Machine-learning estimates, not calculations

* C2/m AlNbO4(001) on Fm-3m PbF2(111): ML-r2SCAN+rVV10 work of separation 0.76 J/m²
* tetragonal CoPt(100)/hexagonal NbAu2(11-20) junction: ML-r2SCAN+rVV10 work of separation 4.29 J/m²